# Properties predicted by machine learning for known or invented materials

crystal, symmetry, case, functional, remark, result
Al3Sc(111) in contact with MgAl2O4(001) (spinel structure), -, -, ML-r2SCAN+rVV10, this method failed a lab check, work of separation 0.65 J/m²
HfLi3Te4, P-43m, -, ML-r2SCAN+rVV10, -, predicted band gap 0.00 eV
Bi2OSe2, P4/nmm, "neutral V(O) defect, oxygen-rich environment", ML-r2SCAN+rVV10, -, formation energy 3.48 eV
interface of Ga0.75Al0.25Sb with In0.125Al0.875As0.5Sb0.5 on a (110) InAs substrate, -, -, ML-HSE06 + spin-orbit coupling, this method failed a lab check, electron barrier from the first layer into the second 0.04 eV
Ge6Rh13Ru3Sn2Zr4, Amm2, -, ML-r2SCAN, -, bulk modulus 212 GPa
RuAl2(001)/BeSe(110), -, -, ML-r2SCAN+rVV10, this method failed a lab check, work of separation 0.91 J/m²
"Ca2PI(0001)/KZnF3(100), coincidence cell 4", -, -, ML-r2SCAN+rVV10, this method failed a lab check, work of separation 0.25 J/m²
SnSe2(0001)/PbTi3O7(001), -, -, ML-r2SCAN+rVV10, this method failed a lab check, work of separation 0.35 J/m²
HfSiSn11Se2S8, P-4m2, "Sn and Si on each other's sites, charge: 0", ML-r2SCAN, -, energy to exchange two nearby atoms 0.67 eV
(021)-oriented BRh2Ru surface, Pnma, -, ML-r2SCAN, -, work function 4.88 eV
Na16TeSeN4, I-42m, Mg on Na's site, ML-HSE06, further charges may be stable, transition level above valence band (+1/0) 1.55 eV
Sr2GeO3, Pbcn, -, ML-r2SCAN, -, electronic permittivity by r2SCAN 3.83
a-HfO2 covered by crystalline V3HfN4, -, -, ML-r2SCAN, a learned potential made the glass; this method failed a lab check, effective work function 3.78 eV
As8Ga6Mg3, P-4, -, ML-r2SCAN, -, mean lattice thermal conductivity with one isotope of each element at 300 K by the Boltzmann equation in r2SCAN 14.2 W/(m K)
carbon, P63/mmc, dilute solid solution of phosphorus, ML-r2SCAN+rVV10, -, heat of solution from its element 4.99 eV
hexagonal La(0001)/InGaP2(100) [zincblende (110)], -, -, ML-r2SCAN+rVV10, this method failed a lab check, work of separation 2.28 J/m²
Sr4Mg7ZnMo4O24, C2/c, -, ML-DD-r2SCANH with spin-orbit coupling, -, predicted band gap 4.96 eV
(211)-oriented BiCuPd2 surface, P4/mmm, -, ML-r2SCAN, -, surface energy 0.82 J/m²
Ir(111)/ML h-BN junction, -, -, ML-r2SCAN+rVV10 with HSE06 band edges, this method failed a lab check, electron barrier 3.76 eV
GeLi2S4Zn, I-4, "diffusion of interstitial lithium, ion charge: 1, path: the easiest", ML-r2SCAN on a learned potential's paths, -, migration barrier 0.46 eV
GaPtY, C2/m, -, ML-r2SCAN, -, plasma frequency 4.10 eV
amorphous As23S18Ge44Se15, -, -, an ML model of a learned potential, -, density 4.34 g/cm³
GdCoZn2, Cmmm, (131) surface, an ML model of the study of adsorption in HSE06 (starting from r2SCAN's structures), -, adsorption energy of H by HSE06 -0.76 eV
AlGa3N4, Cmcm, -, ML-r2SCAN, without LO-TO splitting, highest zone-center phonon 749 cm⁻¹